A fitted model's guesses for known or invented materials:

At the ML-r2SCAN+U level, Nd2NiO8Ru (space group Cmmm, orthorhombic) shows a bulk-to-shear modulus ratio of 2.63. According to ML-DFT (r2SCAN), As9Ga2PbPd (space group Pm, monoclinic) has a bulk-to-shear modulus ratio of 1.82. According to ML-DFT (r2SCAN), La2NiP3Rh4 (space group P2, monoclinic) has a bulk-to-shear modulus ratio of 2.72. At the ML-r2SCAN+U level, S48Sn11V2Zr11 (space group C2/m, monoclinic) shows a bulk-to-shear modulus ratio of 1.78. At the ML-DFT (r2SCAN) level, FeRh4Al (space group P4/mmm) shows a bulk-to-shear modulus ratio of 2.19. According to ML-r2SCAN+rVV10, La5Au2N2 (space group Ima2) has a bulk-to-shear modulus ratio of 3.31. According to ML-DFT (r2SCAN), AlCa4Pd2Zn2 (space group R3m, rhombohedral) has a bulk-to-shear modulus ratio of 2.49. According to ML-DFT (r2SCAN), Y2Si3AgAl4 (space group P-4m2) has a bulk-to-shear modulus ratio of 3.18.